Estimates for ideal, clean interfaces

Task: estimate the ML-r2SCAN+rVV10 result for a film of Y2BiO2 (001) (I4/mmm) on Pt (111) (Fm-3m).
Answer: work of separation 3.9 J/m²

Task: estimate the ML-r2SCAN+rVV10 result for a film of Lu (10-11) (P63/mmc) on DyCl3 (001) (Cmcm) (remark: this method failed a lab check: work of separation).
Answer: work of separation 1.8 J/m²

Q: What does ML-r2SCAN+rVV10 give for a film of MnIr (112) (P4/mmm) on CdBr2 (0001) (P63mc) [4H polytype] (remark: this method failed a lab check: work of separation)?
A: The work of separation is 0.5 J/m².

Task: estimate the ML-r2SCAN+rVV10 result for Pa-3 PdAs2(100) on I41/amd TiO2(112) (remark: this method failed a lab check: work of separation).
Answer: work of separation 0.5 J/m²